Source of all values: a machine-learned model estimating the named method's output, not calculations or measurements. Some random noise has been added.

The estimated HSE06 number for the neutral complex binding energy of the vanadium-on-Sc substitution and one Si atom in place of a host Sc atom side by side in bixbyite Sc2O3 is 0.6 eV.
Modelling one As atom in place of a host Si atom sitting between the LaZn film and the Si(001) surface (remark: an idealized interface) with estimated r2SCAN, one finds that the interfacial segregation energy (energy at the preferred interface site, taking the semiconductor interior as zero) is -1.55 eV.
Property: pair stabilization energy (energy saved by combining two neutral defects into a neutral complex); system: W at an interstitial site directly beside an extra Mo atom between lattice sites in SnO; estimated HSE06 value: 0.2 eV.
Estimated r2SCAN segregation energy per atom (most stable interface position minus a position inside the semiconductor) for the Pd interstitial at the buried interface of Cr-covered Si(001) (remark: an idealized interface): -1.9 eV.
Note on the AgMg(110)/bixbyite-type In2O3(110) interface with an amount of B equivalent to 3/4 ML (remark: this method failed a lab check: a work of adhesion's change between two substrates): work of adhesion (energy per area to part the interface into relaxed surfaces, leaving the impurity where the energy is lower) with estimated r2SCAN+rVV10 is 1.4 J/m2.
Estimated HSE06 predicts the pair dissociation energy (energy needed to split the neutral pair into isolated neutral defects) for W on the Ge sublattice in the first coordination shell of W substituting for Si in SiGe, ordered as zinc blende (the real alloy is random) to be 1.58 eV.
Next is the first-neighbour pair formed by the Sn-on-Ge substitution and Mn substituting for Ge in germanium, where estimated HSE06 puts the neutral-state binding energy at 0.0 eV.
Entry for the defect in Si made by adding the H_i defect to the vacancy-centred SeV cluster: estimated HSE06 trap binding energy (last interstitial only, all species neutral, positive if trapped) = 2.2 eV.
The entry for the Cl_O substitutional defect next to P substituting for O in rock-salt MgO records the estimated HSE06 pair binding energy (energy of the isolated neutral defects minus that of the neutral pair) as about 4.3 eV.
In this work, the work of separation for β-gallia-type Ga2O3(010) covered first with 6.5 atoms/nm² of Ti and then with Cu(111) (remark: this method failed a lab check: a work of adhesion's change between two substrates) at the estimated r2SCAN+rVV10 level is about 2.68 J/m2.
With estimated HSE06, the pair binding energy (energy of the isolated neutral defects minus that of the neutral pair) for an interstitial Ta atom as a nearest neighbour of vanadium at an interstitial site in anatase TiO2 is about -0.25 eV.
If estimated HSE06 is used for an adsorbed B atom in the first coordination shell of a single Pt adatom in monolayer MoS2 (remark: all defects neutral), the resulting pair binding energy is 2.35 eV.
Applied to an extra Ti atom between lattice sites located at the Ge(111)/Y5Ge3 (Mn5Si3 type) boundary (remark: an idealized interface), estimated r2SCAN gives the dopant segregation energy (best interface site relative to the semiconductor interior, negative if the interface is preferred) as about -2.9 eV.
Here the interfacial segregation energy (energy at the preferred interface site, taking the semiconductor interior as zero) for an extra Zn atom between lattice sites at the Ge(111) face beneath a layer of PtSi (remark: an idealized interface) is given by estimated r2SCAN as -2.2 eV.
The relaxed separation work obtained with estimated r2SCAN+rVV10 for a film of Ce(111) on PtCoO2(11-20) (delafossite structure) with 9.2 atoms of Zr per square nanometre at the interface (remark: this method has passed no lab check, and failed one on pairs that react) is about 2.30 J/m².
We consider the Mo_i defect with substitutional Sb as its nearest neighbour in Si (Fd-3m), for which the estimated HSE06 pairing energy (isolated neutral defects minus neutral pair, positive if bound) is about 0.2 eV.
